Rough figures, taken from calculations and perturbed at random

We ran approximate DFT-HSE06 on N on S's site next to N on S's site in 2H-MoS2 [P63/mmc] (remark: N_S–N_S(-2) has its parts in two layers) and found that its charge-state transition level (0/2-) referenced to the VBM is 0.55 eV. We ran approximate DFT-HSE06 on the complex formed by interstitial C and a Sn substitutional in C [Fd3̄m, no. 227] (remark: Sn_C–C_i(0) may not be converged; Sn_C–C_i(-1) may not be converged) and found that its acceptor ionization energy (0/-) is 2.6 eV. We ran approximate DFT-HSE06 on the complex formed by substitutional Y on the Hf site and substitutional Ta on the Hf site in monoclinic HfO₂ and found that its acceptor ionization energy (0/-) is 4.82 eV. When C on N's site next to C on N's site in wurtzite GaN [P63mc] is calculated with approximate DFT-HSE06, the charge-state transition level (2+/-) referenced to the VBM is 0.93 eV. We ran approximate DFT-HSE06 on the complex formed by interstitial H and substitutional F on the O site in HfZrO₄ [Pc, no. 7] (chemically ordered alloy) and found that its charge-state transition level (0/2-) referenced to the VBM is 5.49 eV. We ran approximate DFT-HSE06 on Nb on Zr's site next to interstitial H in monoclinic ZrO2 [P21/c] and found that its charge-state transition level (2+/+) referenced to the VBM is 3.59 eV. We ran approximate DFT-HSE06 on the complex formed by substitutional Hf on the Si site and substitutional C on the Si site in β-Si₃N₄ and found that its charge-state transition level (2-/3-) referenced to the VBM is 4.6 eV. When the complex formed by substitutional Ca on the Al site and substitutional Be on the Al site in wurtzite AlN is calculated with approximate DFT-HSE06, the acceptor ionization energy (0/-) is 0.85 eV. When Ga vacancy in zinc-blende GaAs [F-43m] is calculated with approximate DFT-HSE06 (remark: v_Ga can rearrange into a lower defect), the charge-state transition level (2-/3-) referenced to the VBM is 0.79 eV. When the complex formed by a missing Ga atom and substitutional S on the As site in CuAu-I ordered InGaAs₂ (chemically ordered alloy) is calculated with approximate DFT-HSE06 (remark: S_As–v_Ga(0) may not be converged), the acceptor ionization energy (0/-) is -0.1 eV. We ran approximate DFT-HSE06 on the complex formed by a missing O atom and a missing Al atom in theta-Al₂O₃ [C2/m, no. 12] and found that its charge-state transition level (+/0) referenced to the VBM is 0.88 eV. When interstitial F in zinc blende SiGe (chemically ordered alloy) is calculated with approximate DFT-HSE06 (remark: F_i(+1) can rearrange into a lower defect; F_i can rearrange into a lower defect), the charge-state transition level (+/-) referenced to the VBM is 0.03 eV.